Surrogate-model predictions for possibly hypothetical materials:

ML-r2SCAN gives tetragonal Ag₆GaSi (P4/mmm) a 633 nm reflectance of 83.2 %.
ML-r2SCAN predicts that cubic TbSr (Pm3̄m) has a 633 nm reflectance of 56.0 %.
ML-r2SCAN predicts that monoclinic Sc₄CSbS₂ (P2/m) has a 633 nm reflectance of 36.6 %.
ML-r2SCAN predicts that YMn5Fe4Ge9 (Pm) has a 633 nm reflectance of 52.2 %.
ML-r2SCAN gives tetragonal Pr₂Cu₃Ga₄Si (P4̄m2) a 633 nm reflectance of 54.6 %.
ML-r2SCAN gives Mg3Co4Zn (R-3m) a 633 nm reflectance of 57.7 %.
ML-r2SCAN predicts that hexagonal CaGeSn (P6₃/mmc) has a 633 nm reflectance of 50.5 %.
ML-r2SCAN predicts that tetragonal La₂Pt₄Zr₃Ga (P4̄m2) has a 633 nm reflectance of 53.0 %.
ML-r2SCAN predicts that cubic Fe₆Mg₂B (Fm3̄m) has a 633 nm reflectance of 58.3 %.
ML-r2SCAN gives trigonal Sc₃Ti₃MnGa₅Co₂ (P3̄m1) a 633 nm reflectance of 52.1 %.
ML-r2SCAN predicts that hexagonal BaNiCuSi (P6̄m2) has a 633 nm reflectance of 54.0 %.
ML-r2SCAN gives tetragonal Ga₂PdIn₈ (P4/mmm) a 633 nm reflectance of 85.6 %.
ML-r2SCAN gives Ca3Ag4Ti4 (Immm) a 633 nm reflectance of 58.9 %.
ML-r2SCAN predicts that tetragonal La₂ScAu₃Ge₄ (P4̄m2) has a 633 nm reflectance of 52.8 %.
ML-r2SCAN predicts that orthorhombic Y₂RuGe (Amm2) has a 633 nm reflectance of 58.3 %.
ML-r2SCAN predicts that orthorhombic Zn₄Ga₃Fe₂Ir₃ (Amm2) has a 633 nm reflectance of 56.5 %.